{"formula": "Ag2O(SiO4)", "sg": "Pnnm", "xc": "ML-hybrid DFT (HSE06)", "predicted band gap [eV]": 1.6}
{"formula": "In (101)/LiCl (001) (rock salt type)", "xc": "ML-r2SCAN+rVV10 with HSE06 band edges", "electron barrier [eV]": 3.6}
{"formula": "In0.84B0.09Ta0.07O0.2N0.913 glass", "xc": "ML-r2SCAN with HSE06's shift", "remark": "a learned potential made the glass; this method failed a lab check", "predicted Tauc gap [eV]": 1.6}
{"formula": "Ru2Si (010)/CoSiN2 (100) [I-42d] stack", "xc": "ML-r2SCAN+rVV10 with HSE06 band edges", "remark": "this method failed a lab check", "electron barrier [eV]": 2.2}